Surrogate-model predictions

CdF2(111) (fluorite structure) with a Pb(001) overlayer by surrogate r²SCAN+rVV10 (remark: this method failed a lab check: a work of adhesion's change between two substrates) → work of separation W_sep 0.56 J m-2
cubic CoAl(110) with an orthorhombic Nb2B3(111) overlayer by surrogate r²SCAN+rVV10 → work of separation W_sep 3.85 J m-2
hexagonal VB2(10-11) with a L12 ThRh3(100) overlayer by surrogate r²SCAN+rVV10 → work of separation W_sep 4.44 J m-2
Pm-3m ThTe(110) on I41/amd TiO2(112) by surrogate r²SCAN+rVV10 (remark: this method failed a lab check: work of separation) → work of separation W_sep 1.74 J m-2
P63/mmc ZrNi3(0001) on Fm-3m Co(110) by surrogate r²SCAN+rVV10 → work of separation W_sep 3.97 J m-2
rhombohedral Pd20Te7(01-12) with a full-Heusler Co2MnGe(110) overlayer by surrogate r²SCAN+rVV10 → work of separation W_sep 2.89 J m-2
I4mm Pb2ZrTiO6(110) [perovskite (100)] on I-4 ZnIn2Se4(100) by surrogate r²SCAN+rVV10 → work of separation W_sep 0.32 J m-2
R-3m KErS2(0001) on R-3m SrCN2(11-20) by surrogate r²SCAN+rVV10 → work of separation W_sep 0.32 J m-2
I4/mmm WSi2(001) on C2/c GdNbO4(110) by surrogate r²SCAN+rVV10 (remark: this method failed a lab check: work of separation) → work of separation W_sep 1.49 J m-2
3C-Ag(111) with a cubic LaMg(110) overlayer by surrogate r²SCAN+rVV10 → work of separation W_sep 1.98 J m-2
P63/mmc Dy(10-10) on Pnnm FeP2(101) by surrogate r²SCAN+rVV10 (remark: this method failed a lab check: work of separation) → work of separation W_sep 3.7 J m-2
rhombohedral IrF3(01-12) with a cubic HfB12(110) overlayer by surrogate r²SCAN+rVV10 (remark: this method failed a lab check: work of separation) → work of separation W_sep 2.61 J m-2
Pmn21 AgCu2PS4(010) on P-3m1 SnS2(0001) by surrogate r²SCAN+rVV10 → work of separation W_sep 0.29 J m-2
cubic NaCl(100) with a cubic LiBr(110) overlayer by surrogate r²SCAN+rVV10 → work of separation W_sep 0.22 J m-2
hexagonal Co(0001) with a tetragonal TaO2(101) overlayer by surrogate r²SCAN+rVV10 → work of separation W_sep 2.8 J m-2
monoclinic ScAl3N4(010) [wurtzite (11-20)] with a hexagonal TaS2(0001) overlayer by surrogate r²SCAN+rVV10 (remark: this method failed a lab check: work of separation) → work of separation W_sep 0.66 J m-2
R-3 MgPSe3(0001) on C2/m AlNbO4(001) by surrogate r²SCAN+rVV10 → work of separation W_sep 0.24 J m-2
tetragonal NbTe4(110) with a cubic HfN(100) overlayer by surrogate r²SCAN+rVV10 → work of separation W_sep 1.13 J m-2
Pm-3m FeNi3(100) on P63/mmc Cr2AlC(0001) by surrogate r²SCAN+rVV10 → work of separation W_sep 6.12 J m-2
cubic BaS(100) with a tetragonal MnPd(001) overlayer by surrogate r²SCAN+rVV10 (remark: this method failed a lab check: work of separation) → work of separation W_sep 1.01 J m-2
vacancy-ordered double perovskite Cs2ZrCl6(100) with a hexagonal Ti(0001) overlayer by surrogate r²SCAN+rVV10 (remark: this method failed a lab check: work of separation) → work of separation W_sep 0.35 J m-2
I4/mmm Y2BiO2(001) on I41/amd TaBO4(110) by surrogate r²SCAN+rVV10 (remark: this method failed a lab check: work of separation) → work of separation W_sep 2.11 J m-2
Pm-3m NdB6(111) on Pm-3m ScAl3(111) by surrogate r²SCAN+rVV10 → work of separation W_sep 2.83 J m-2
monoclinic CuAl(001) with a face-centered cubic Pt(100) overlayer by surrogate r²SCAN+rVV10 → work of separation W_sep 5.7 J m-2
P-3m1 MgCl2(0001) on P42/nmc ZrO2(001) by surrogate r²SCAN+rVV10 → work of separation W_sep 0.25 J m-2
rhombohedral NaHoS2(0001) with a tetragonal Bi2O2Se(112) overlayer by surrogate r²SCAN+rVV10 → work of separation W_sep 0.76 J m-2
cubic GaAs(100) with a cubic LuPd(110) overlayer by surrogate r²SCAN+rVV10 (remark: this method failed a lab check: work of separation) → work of separation W_sep 2.06 J m-2
spinel MgSc2S4(110) with a Mn5Si3-type Ti5Si3(10-10) overlayer by surrogate r²SCAN+rVV10 (remark: this method failed a lab check: work of separation) → work of separation W_sep 2.31 J m-2
B32 LiGa(111) with a cubic LaH2(111) overlayer by surrogate r²SCAN+rVV10 → work of separation W_sep 0.91 J m-2
orthorhombic TiSi(001) with a body-centered cubic Ta(100) overlayer by surrogate r²SCAN+rVV10 → work of separation W_sep 3.98 J m-2
orthorhombic CdP2(100) with a hexagonal NbAu2(10-11) overlayer by surrogate r²SCAN+rVV10 (remark: this method failed a lab check: work of separation) → work of separation W_sep 1.58 J m-2
Pm-3m SrMg(111) on Fm-3m Cu(111) by surrogate r²SCAN+rVV10 → work of separation W_sep 2.14 J m-2